# Machine-learning estimates (not simulated directly)

Compound & Symmetry & Functional & Remark & Result \\
\hline
Pb (110)/single-layer arsenene junction & - & ML-r2SCAN+rVV10 & - & unrelaxed work of separation W$_{sep}$ 0.42 J/m2 \\
amorphous Fe59P17Co24 & - & ML-r2SCAN & a learned potential made the glass; the modulus is about 15% above a fully relaxed glass's & tensile modulus 152 GPa \\
C in hcp Co at 400 K & - & ML-r2SCAN & - & segregation free energy at grain boundaries (ΔF$_{seg}$) -0.58 eV \\
CaY$_2$ZrO$_6$ & No. 146 & ML-r2SCAN & - & modulus of rigidity 66 GPa \\